Surrogate-model predictions

[ML-predicted HSE06] InGaZnO4 (P2/m), Hf on In's site next to La on Ga's site, an ordered alloy (remark: shallow levels aren't counted): transition level above valence band (+2/+1) = 0.11 eV
[ML-HSE06] α-quartz SiO2 (P3221), interstitial oxygen paired with boron on the silicon site: binding energy (positive if they attract) (B_Si(0) + O_i(+1) → B_Si–O_i(+1)) = 2.11 eV